At the ML-r2SCAN+U level, Mg4Ta3Fe3Ni2O18 [P2_1/m] shows a saturation magnetisation μ_0M_s of 0.003 T.
At the ML-r²SCAN level, NbFe7Co24 [Pm-3m] shows a spin polarization of the current of 50 %.